Machine-learning estimates, not calculations

Crystal & Symmetry & Case & Theory & Result \\
\hline
rutile GeO2 & P42/mnm & nearest-neighbour pair of Ga at a site normally held by Ge and Y on the Ge sublattice & estimated HSE06 & binding energy of the +1 complex 0.76 eV \\
silicon & - & Pd_Si-Li_i complex & estimated HSE06 & binding energy (positive if they attract) (Pd_Si(-1) + Li_i(+1) → Pd_Si–Li_i(0)) 0.68 eV \\
monoclinic ZrO2 & - & complex of the Al_Zr substitutional defect and a single Cl interstitial at nearest-neighbour separation & ML-estimated HSE06 & fixed-charge binding energy (q = +1) 1.49 eV \\
α-quartz SiO2 & - & oxygen substituting for silicon beside silver in place of one silicon atom & ML-estimated HSE06 & binding energy (positive if they attract) (Ag_Si(-2) + O_Si(0) → Ag_Si–O_Si(-2)) 2.07 eV \\
hexagonal BN & - & Sc on B's site next to a vacancy of B & ML-predicted HSE06 & complex binding energy with E_F at the conduction band's bottom 1.89 eV \\
θ-Al2O3 & - & Te on O's site next to interstitial Cl & ML-predicted HSE06 & binding energy in the neutral charge state 0.61 eV \\
monoclinic HfO2 & - & nearest-neighbor pair of a Mn_i interstitial and substitutional Sr on the Hf sublattice & ML-predicted HSE06 & binding energy for Sr_Hf(-2) + Mn_i(+1) → Sr_Hf–Mn_i(-1) 0.91 eV \\
β-Si3N4 & - & nearest-neighbor pair of a vacant Si site and substitutional Sr on the Si sublattice & surrogate HSE06 & charge-conserving binding energy for Sr_Si(-1) + v_Si(-2) → Sr_Si–v_Si(-3) 1.5 eV \\